Estimates for ideal, clean interfaces

surrogate r2SCAN+rVV10 run on orthorhombic PdSi(101)/α-BaCu2S2(100) interface (remark: this method failed a lab check: work of separation) finished: work of separation per unit area = 1.84 J m⁻²
surrogate r2SCAN+rVV10 run on hexagonal ZrB2(0001)/ε-GaSe(0001) interface (remark: this method failed a lab check: work of separation) finished: work of separation per unit area = 1.67 J m⁻²
surrogate r2SCAN+rVV10 run on I4/mmm In(001) on I41/a AgTcO4(001) (remark: this method failed a lab check: work of separation) finished: work of separation per unit area = 0.7 J m⁻²
surrogate r2SCAN+rVV10 run on P42/mnm CrO2(100) on Fd-3m LaNi2(110) finished: work of separation per unit area = 3.82 J m⁻²